| crystal | theory | intergranular segregation free energy [eV] |
|---|---|---|
| Cu(Fe) alloy at 600 K | ML-DFT-r2SCAN | -0.15 |
| Ag(Pb) alloy at 900 K | ML-DFT-r2SCAN | -0.27 |
| Al(Pt) alloy at 900 K | ML-DFT-r2SCAN | -0.55 |
| Ti(F) alloy at 500 K | ML-DFT-r2SCAN | -0.19 |
| Mo(Cl) alloy at 600 K | ML-DFT-r2SCAN | -2.25 |
| Al(Ta) alloy at 400 K | ML-DFT-r2SCAN | -0.33 |
| Ta(Mg) alloy at 750 K | ML-DFT-r2SCAN | -0.63 |
| Ir(Zr) alloy at 900 K | ML-DFT-r2SCAN | -0.73 |
| Pd(Ba) alloy at 450 K | ML-DFT-r2SCAN | -1.49 |
| Ta(Cl) alloy at 850 K | ML-DFT-r2SCAN | -1.90 |
| Sr in Ti at 400 K | ML-DFT-r2SCAN | -0.53 |
| Rh(K) alloy at 900 K | ML-DFT-r2SCAN | -1.68 |
| Ru in Al at 600 K | ML-DFT-r2SCAN | -0.48 |
| Ti(Pb) alloy at 900 K | ML-DFT-r2SCAN | -0.34 |
| Pt(S) alloy at 400 K | ML-DFT-r2SCAN | -1.29 |
| Hg in Al at 700 K | ML-DFT-r2SCAN | -0.42 |
| Co in hcp Co at 650 K | ML-DFT-r2SCAN | -0.10 |
| Ti(Br) alloy at 600 K | ML-DFT-r2SCAN | -0.54 |
| Ni(Sr) alloy at 500 K | ML-DFT-r2SCAN | -2.21 |
| Sn impurity in HCP Co at T = 900 K | ML-DFT-r2SCAN | -0.55 |
| Pt(Pb) alloy at 450 K | ML-DFT-r2SCAN | -0.61 |
| Ir(Mg) alloy at 700 K | ML-DFT-r2SCAN | -0.40 |
| Ru(Pb) alloy at 550 K | ML-DFT-r2SCAN | -1.02 |
| Ru(Tc) alloy at 700 K | ML-DFT-r2SCAN | -0.09 |